Compound; Symmetry; Functional; Electron mass (in the ab plane) [m_e]
CuRb2H3; #194; ML-r2SCAN+rVV10; 0.89
Cs2AgCdF6; I4/mmm; ML-DFT-r2SCAN; 4.5
Zn3CaFrP3; #123; ML-DFT-r2SCAN; 0.182
La3LiSiO7; #173; ML-DFT-r2SCAN; 2.22
HgH16CN5Cl6; #128; ML-r2SCAN+rVV10; 0.77
VScPbF6; #102; ML-r2SCAN+U; 1.08
Au3Ba2CsGe2; #166; ML-r2SCAN+rVV10; 0.32
RbGdSe2O8; #164; ML-DFT-r2SCAN; 0.60